Estimates for ideal, clean interfaces

compound	functional	remark	work of separation [J/m²]
WC-type MoP (10-10) on top of cubic PbSe (100)	ML-estimated r²SCAN+rVV10	this method failed a lab check: work of separation	1.04
hexagonal Mg (0001) on top of CsCl-type TmTl (110)	ML-estimated r²SCAN+rVV10	-	1.46
P-3m1 Ba3MgNb2O9(01-11) on P21/m ZrSe3(001)	ML-estimated r²SCAN+rVV10	-	0.49
CdSb-type ZnAs (010) on top of palmierite-type Ba3V2O8 (01-12)	ML-estimated r²SCAN+rVV10	-	0.68